1. double-layer SbAsO₃: ML-r²SCAN+rVV10 (remark: this method failed a lab check) work of separation 0.36 J m-2
2. double-layer NbO₂I: ML-r²SCAN+rVV10 (remark: this method failed a lab check) work of separation 0.27 J m-2
3. double-layer Zn₃Si₂O₅(OH)₄: ML-r²SCAN+rVV10 (remark: this method failed a lab check) work of separation 0.35 J m-2
4. bilayer BiSe2: ML-r²SCAN+rVV10 (remark: this method failed a lab check) work of separation 0.34 J m-2